Surrogate-model predictions

rhombohedral Cs₂O(10-14) covered by tetragonal Cs₂HgO₂(110) | ML-estimated r2SCAN+rVV10 | work of separation per unit area 0.38 J/m^2
cubic InP(111)B covered by tetragonal CuAl₂(110) | ML-estimated r2SCAN+rVV10 (remark: this method failed a lab check: work of separation) | work of separation per unit area 1.6 J/m^2
cubic ZrOS(110) covered by hexagonal TaSi₂(10-10) | ML-estimated r2SCAN+rVV10 (remark: this method failed a lab check: work of separation) | work of separation per unit area 1.66 J/m^2
cubic SnTe(110) covered by orthorhombic Pd₂B(101) | ML-estimated r2SCAN+rVV10 (remark: this method failed a lab check: work of separation) | work of separation per unit area 1.33 J/m^2
Pm-3m PrHg(110) on Pnma GdScO3(100) | ML-estimated r2SCAN+rVV10 (remark: this method failed a lab check: work of separation) | work of separation per unit area 1.65 J/m^2
tetragonal BiOCl(001) covered by rhombohedral YI₃(0001) | ML-estimated r2SCAN+rVV10 | work of separation per unit area 0.2 J/m^2
Pnma Ir2Si(100) on Fm-3m SnTe(100) | ML-estimated r2SCAN+rVV10 (remark: this method failed a lab check: work of separation) | work of separation per unit area 2.4 J/m^2
orthorhombic YCuS₂(101) covered by hexagonal Tc(10-11) | ML-estimated r2SCAN+rVV10 (remark: this method failed a lab check: work of separation) | work of separation per unit area 2.02 J/m^2